These calculated values have been blurred a little, so none is exact

formula, symmetry, case, theory, remark, result
Si-I, -, Ge-on-Si substitution and one Sb atom in place of a host Si atom side by side, approximate HSE06, -, binding energy (positive if they attract) (Fermi level at the conduction band's bottom) 0.21 eV
monoclinic HfO2, P21/c, Lu on Hf's site next to Zr on Hf's site, approximate HSE06, -, fixed-charge binding energy for Lu_Hf(0) + Zr_Hf(0) → Lu_Hf–Zr_Hf(0) 0.05 eV
α-Al2O3, -, substitutional Ga on the Al site next to one Zr atom in place of a host Al atom, approximate HSE06, some electrons of Ga_Al–Zr_Al(-2) may be the host's own; some electrons of Ga_Al(-2) may be the host's own, binding energy evaluated at the conduction band's bottom 0.68 eV
monoclinic ZrO2, -, H interstitial directly beside C on the O sublattice, approximate HSE06, -, reaction energy gain for C_O(-2) + H_i(+1) → C_O–H_i(-1) 1.51 eV
α-quartz SiO2, P3221, O interstitial beside substitutional Zr on the Si sublattice, approximate HSE06, -, fixed-charge binding energy for Zr_Si(0) + O_i(-1) → Zr_Si–O_i(-1) 1.22 eV
"hafnon, HfSiO4", -, V_Hf-V_O complex, approximate HSE06, v_Hf(-4) may not be converged, binding energy (positive if they attract) (v_Hf(-4) + v_O(+2) → v_Hf–v_O(-2)) 3.96 eV
β-Ga2O3, -, Be on the Ga sublattice as a nearest neighbour of substitutional Ti on the Ga site, approximate HSE06, -, complex binding energy for total charge +1 -0.05 eV
"Hf0.5Zr0.5O2 in hafnia's polar orthorhombic form, with Hf and Zr in alternate (001) planes", -, complex of a La_Zr substitution and a W_Hf substitution, approximate HSE06, some electrons of La_Zr–W_Hf(-5) may be the host's own; La_Zr–W_Hf(-5) may not be converged; some electrons of W_Hf(-4) may be the host's own, charge-conserving binding energy for La_Zr(-1) + W_Hf(-4) → La_Zr–W_Hf(-5) 0.06 eV